# Predictions of a model fitted to DFT for real and hypothetical materials (not calculations)

Calculations on orthorhombic VSrOF5 (space group Pbcm, orthorhombic) with ML-DFT (r2SCAN) yield an energy separation between the two highest valence bands of 0.000 eV.
With ML-DFT (r2SCAN), we obtain for monoclinic Sr11Sb4Te5 (space group Cc, monoclinic) a bandgap pressure coefficient α_P of -50 meV/GPa.